A fitted model's guesses for known or invented materials (not simulated directly).

ML-r2SCAN+rVV10 with HSE06 band edges gives the rhombohedral Ba3As2O8(0001)/cubic SrZrO3(100) heterojunction a valence band offset ΔEv (positive if lower in the substrate) of -1.5 eV. ML-r2SCAN+rVV10 with HSE06 band edges predicts that the wurtz-stannite AgCd2GaS4(100)/orthorhombic BaSiN2(010) heterojunction has a valence band offset ΔEv (positive if lower in the substrate) of -1.8 eV. ML-r2SCAN+rVV10 with HSE06 band edges predicts that the cubic CdS(110)/tetragonal LaOF(100) heterojunction, lattice match 2 has a valence band offset ΔEv (positive if lower in the substrate) of 1.5 eV. ML-r2SCAN+rVV10 with HSE06 band edges predicts that the rhombohedral CaCO3(0001)/cubic Ge(111) heterojunction has a valence band offset ΔEv (positive if lower in the substrate) of -3.4 eV. ML-r2SCAN+rVV10 with HSE06 band edges gives P63mc MgTe(11-20) on Pm-3m K3AuO(100), fit 2 a valence band offset ΔEv (positive if lower in the substrate) of -1.4 eV. ML-r2SCAN+rVV10 with HSE06 band edges predicts that the rhombohedral MgCN2(01-12)/half-Heusler YPtSb(110) heterojunction has a valence band offset ΔEv (positive if lower in the substrate) of -3.2 eV. ML-r2SCAN+rVV10 with HSE06 band edges gives the monoclinic MgMoO4(010)/tetragonal Bi2O2Se(101) heterojunction a valence band offset ΔEv (positive if lower in the substrate) of -2.8 eV. ML-r2SCAN+rVV10 with HSE06 band edges gives the cubic Rb2O(111)/rhombohedral AgScO2(01-12) heterojunction a valence band offset ΔEv (positive if lower in the substrate) of 2.4 eV. ML-r2SCAN+rVV10 with HSE06 band edges predicts that the monoclinic BiSe2(10-1)/rhombohedral KErS2(10-14) heterojunction (remark: 4f levels left out) has a valence band offset ΔEv (positive if lower in the substrate) of 0.7 eV. ML-r2SCAN+rVV10 with HSE06 band edges predicts that the B1 LiH(100)/lorándite TlAsS2(001) heterojunction has a valence band offset ΔEv (positive if lower in the substrate) of 0.3 eV. ML-r2SCAN+rVV10 with HSE06 band edges gives the A-Nd2O3(0001)/orthorhombic Ag3PSe4(010) heterojunction (remark: 4f levels left out) a valence band offset ΔEv (positive if lower in the substrate) of -1.3 eV. ML-r2SCAN+rVV10 with HSE06 band edges predicts that the orthorhombic KO(110)/hexagonal ZnO(0001)B heterojunction, lattice match 3 has a valence band offset ΔEv (positive if lower in the substrate) of 0.9 eV. ML-r2SCAN+rVV10 with HSE06 band edges predicts that the tetragonal MnF2(110)/SiO2(110) (I-42d) heterojunction has a valence band offset ΔEv (positive if lower in the substrate) of 2.5 eV. ML-r2SCAN+rVV10 with HSE06 band edges gives the orthorhombic GeSe(100)/Sr2MgP2(010) (Ibam) heterojunction, lattice match 2 a valence band offset ΔEv (positive if lower in the substrate) of -0.1 eV. ML-r2SCAN+rVV10 with HSE06 band edges predicts that F-43m InSb(100) on Fm-3m SnTe(111) has a valence band offset ΔEv (positive if lower in the substrate) of -0.2 eV. ML-r2SCAN+rVV10 with HSE06 band edges predicts that P42/nmc Zn3P2(001) on C2/m As2Te3(001) has a valence band offset ΔEv (positive if lower in the substrate) of 0.4 eV. ML-r2SCAN+rVV10 with HSE06 band edges gives the bixbyite Lu2O3(110)/trigonal MgAl2C2(0001) heterojunction a valence band offset ΔEv (positive if lower in the substrate) of -3.5 eV. ML-r2SCAN+rVV10 with HSE06 band edges predicts that the cubic CdS(110)/bixbyite Gd2O3(110) heterojunction (remark: 4f levels left out) has a valence band offset ΔEv (positive if lower in the substrate) of 0.9 eV. ML-r2SCAN+rVV10 with HSE06 band edges gives the orthorhombic InBr(010)/antiferroelectric PbZrO3(100) heterojunction a valence band offset ΔEv (positive if lower in the substrate) of 1.5 eV. ML-r2SCAN+rVV10 with HSE06 band edges gives the rhombohedral Al6Ge5(11-20)/α-BaCu2Se2(101) heterojunction a valence band offset ΔEv (positive if lower in the substrate) of 0.6 eV. ML-r2SCAN+rVV10 with HSE06 band edges gives the orthorhombic MgGeN2(010)/cubic InP(110) heterojunction a valence band offset ΔEv (positive if lower in the substrate) of -1.4 eV. ML-r2SCAN+rVV10 with HSE06 band edges gives Fm-3m NiO(100) on Pmc21 AlInN2(100) [wurtzite (11-20)] a valence band offset ΔEv (positive if lower in the substrate) of -0.5 eV. ML-r2SCAN+rVV10 with HSE06 band edges predicts that the cubic InSb(100)/tetragonal FeF2(001) heterojunction has a valence band offset ΔEv (positive if lower in the substrate) of 1.4 eV. ML-r2SCAN+rVV10 with HSE06 band edges predicts that the rhombohedral NaYS2(0001)/trigonal Ge2Sb2Te5(0001) heterojunction has a valence band offset ΔEv (positive if lower in the substrate) of -0.2 eV. ML-r2SCAN+rVV10 with HSE06 band edges gives the zinc-blende BN(100)/tetragonal Cu2HgSiTe4(001) heterojunction a valence band offset ΔEv (positive if lower in the substrate) of -1.5 eV. ML-r2SCAN+rVV10 with HSE06 band edges predicts that the rhombohedral KNdTe2(10-14)/tetragonal NiF2(110) heterojunction (remark: 4f levels left out) has a valence band offset ΔEv (positive if lower in the substrate) of 3.4 eV. ML-r2SCAN+rVV10 with HSE06 band edges gives the SiC(100) (F-43m)/cubic GaAs(100) heterojunction, lattice match 2 a valence band offset ΔEv (positive if lower in the substrate) of -1.1 eV. ML-r2SCAN+rVV10 with HSE06 band edges gives the cubic AlAs(100)/tetragonal ZnGeAs2(100) heterojunction, lattice match 2 a valence band offset ΔEv (positive if lower in the substrate) of -0.7 eV. ML-r2SCAN+rVV10 with HSE06 band edges gives the zircon-type CaCrO4(110)/orthorhombic PtO2(010) heterojunction a valence band offset ΔEv (positive if lower in the substrate) of -1.6 eV. ML-r2SCAN+rVV10 with HSE06 band edges predicts that the hexagonal AlN(11-20)/hexagonal MoSe2(0001) heterojunction has a valence band offset ΔEv (positive if lower in the substrate) of -1.3 eV. ML-r2SCAN+rVV10 with HSE06 band edges predicts that the hexagonal MoSe2(0001)/PaBO4(110) (I4_1/amd) heterojunction has a valence band offset ΔEv (positive if lower in the substrate) of 3.2 eV. ML-r2SCAN+rVV10 with HSE06 band edges predicts that I4/mmm SnF4(001) on Fm-3m SrO(100) has a valence band offset ΔEv (positive if lower in the substrate) of -4.6 eV.